Surrogate-model predictions

ScNiBi (110) [F4̄3m] on ZnSnSb₂ (110) [I4̄2d] by ML-estimated r²SCAN+rVV10 → separation work 1.88 J/m^2
Fm-3m ZrC(100) on P21/m TiS3(001) by ML-estimated r²SCAN+rVV10 (remark: this method failed a lab check: work of separation) → separation work 1.45 J/m^2
CuSe₂ (001) [Pnnm] on NiSi (011) [Pnma] by ML-estimated r²SCAN+rVV10 → separation work 1.93 J/m^2
Fd-3m NdPt2(110) on Cc Ga2Se3(010) by ML-estimated r²SCAN+rVV10 (remark: this method failed a lab check: work of separation) → separation work 1.77 J/m^2
Au (110) [Fm3̄m] on InGaO₃ (0001) [P6₃/mmc] by ML-estimated r²SCAN+rVV10 (remark: this method failed a lab check: work of separation) → separation work 0.99 J/m^2
Bi (0001) [R3̄m] on WSi₂ (001) [I4/mmm] by ML-estimated r²SCAN+rVV10 → separation work 0.88 J/m^2
YB₂ (101̄1) [P6/mmm] on MgAl₂C₂ (0001) [P3̄m1] by ML-estimated r²SCAN+rVV10 (remark: this method failed a lab check: work of separation) → separation work 1.85 J/m^2
Ir₂Si (001) [Pnma] on PtGe₂ (010) [Pnnm] by ML-estimated r²SCAN+rVV10 → separation work 2.7 J/m^2
PdAs₂ (100) [Pa3̄] on OsP₂ (101) [Pnnm] by ML-estimated r²SCAN+rVV10 (remark: this method failed a lab check: work of separation) → separation work 2.76 J/m^2
NbPd₃ (001) [I4/mmm] on Sr₂Nb₂O₇ (010) [Cmc2₁] by ML-estimated r²SCAN+rVV10 (remark: this method failed a lab check: work of separation) → separation work 1.82 J/m^2
P63/mmc Be(0001) on Fm-3m Co2MnSn(110) by ML-estimated r²SCAN+rVV10 → separation work 3.36 J/m^2
P-4m2 InGaP2(100) [zincblende (110)] on Immm LiC(011) by ML-estimated r²SCAN+rVV10 → separation work 0.55 J/m^2
Cu (100) [Fm3̄m] on Sc₂C (101̄0) [P3̄m1] by ML-estimated r²SCAN+rVV10 → separation work 2.54 J/m^2
Fe₃Al₂Si₄ (001) [Cmcm] on Cu (110) [Fm3̄m] by ML-estimated r²SCAN+rVV10 → separation work 3.17 J/m^2
NiB (111) [Cmcm] on FeB (210) [Pnma] by ML-estimated r²SCAN+rVV10 → separation work 3.8 J/m^2
W (100) [Im3̄m] on Cr₃C₂ (101) [Pnma] by ML-estimated r²SCAN+rVV10 → separation work 5.54 J/m^2